orthorhombic ZrN2O5 (space group Cmc21), (110) surface plane | ML-r2SCAN+rVV10 | specific surface energy: 0.32 J/m^2
beta-W, single tin impurity atom | ML-r²SCAN | heat of solution ΔH_sol from the pure element: 1.64 eV
cubic ZnCd3TeSe3 (space group P-43m) | ML-r2SCAN+rVV10 (remark: without LO-TO splitting) | maximum zone-center phonon frequency (no LO-TO splitting): 192 cm⁻¹
trigonal thallium gallium bismuth oxide (Tl7GaBi4O18) (space group P-3m1) | ML-r²SCAN | electron effective mass: 0.45 m₀
orthorhombic Rh-Au compound Rh13Au3 (space group Amm2) | ML-r²SCAN | formation energy: 0.09 eV atom⁻¹
K(110) on Li3PO4(110) (lithiophosphate structure) | ML-r2SCAN+rVV10 (remark: this method failed a lab check) | work of interfacial separation per unit area: 0.20 J/m^2
monoclinic barium molybdenum oxide (BaMo3O10) (space group P21/c), N_O, in the growth that favours it most | ML-r2SCAN with HSE06 band edges (remark: further charges may be stable) | E_form (EF at midgap): 3.74 eV
SrCu6Ga4 (space group P-6m2) | ML-r²SCAN | plasma energy: 5.68 eV